Machine-learning estimates, not calculations

Calculations on the (Niᵢ–Hᵢ) defect complex in h-boron nitride with ML-HSE06 yield a pair binding energy for (Hᵢ-Niᵢ)[0] from Hᵢ[1-] + Niᵢ[1+] (positive means attraction) of 2.38 eV.

With ML-predicted HSE06, we obtain for the (Hᵢ–Be_Sc) defect complex in cubic scandium sesquioxide a pair binding energy for (Be_Sc-Hᵢ)[1+] from Be_Sc[0] + Hᵢ[1+] (positive means attraction) of 0.78 eV.

Calculations on Ga on Sr's site next to Si on Ti's site in tetragonal SrTiO3 [I4/mcm] with ML-predicted HSE06 yield a pair binding energy for EF = Ev + Eg/2 (positive means attraction) of 0.06 eV.

Calculations on the (Hᵢ–Ti_W) defect complex in 2H-tungsten(IV) selenide with estimated HSE06 yield a pair binding energy for (Ti_W-Hᵢ)[0] from Ti_W[1-] + Hᵢ[1+] (positive means attraction) of 0.65 eV.

Calculations on the (v_Si–Sn_Si) defect complex in 4H-carborundum with surrogate HSE06 yield a pair binding energy for (Sn_Si-v_Si)[0] from Sn_Si[0] + v_Si[0] (positive means attraction) of 0.15 eV.

Calculations on the (Si_Zn–Cd_Zn) defect complex in wurtzite zinc monoxide with estimated HSE06 yield a pair binding energy for (Cd_Zn-Si_Zn)[2+] from Cd_Zn[0] + Si_Zn[2+] (positive means attraction) of 0.16 eV.

With surrogate HSE06, we obtain for the (Beᵢ–Sb_Si) defect complex in α-quartz silicon(IV) oxide [P3₂21] a pair binding energy for p-type limit, EF = Ev (positive means attraction) of -1.9 eV.

With surrogate HSE06, we obtain for Hf on B's site next to Nb on B's site in cubic BAs [F-43m] a pair binding energy for (Hf_B-Nb_B)[2+] from Hf_B[1+] + Nb_B[1+] (positive means attraction) of -0.16 eV.